Neural-network predictions for possibly hypothetical materials (not simulated directly):

Crystal, Theory, ΔG_seg (bulk → GB) [eV]
zinc in silver at 800 K, ML-DFT (r2SCAN), -0.14
oxygen in rhodium at 750 K, ML-DFT (r2SCAN), -1.14
tin in tungsten at 900 K, ML-DFT (r2SCAN), -1.51
Ta in Al at 700 K, ML-DFT (r2SCAN), -0.31
palladium in tungsten at 650 K, ML-DFT (r2SCAN), -1.50
barium in molybdenum at 650 K, ML-DFT (r2SCAN), -2.54
Pb in Ag at 800 K, ML-DFT (r2SCAN), -0.28
boron in iridium at 500 K, ML-DFT (r2SCAN), -1.69
Ru in Mo at 900 K, ML-DFT (r2SCAN), -0.92
Zn-doped hcp-Co at 450 K, ML-DFT (r2SCAN), -0.13
manganese in tantalum at 900 K, ML-DFT (r2SCAN), -0.69
cobalt in rhodium at 450 K, ML-DFT (r2SCAN), -0.18
rhodium in platinum at 700 K, ML-DFT (r2SCAN), 0.07
Ti-doped hcp-Co at 450 K, ML-DFT (r2SCAN), -0.33
antimony in copper at 650 K, ML-DFT (r2SCAN), -0.72
chromium in molybdenum at 900 K, ML-DFT (r2SCAN), -0.37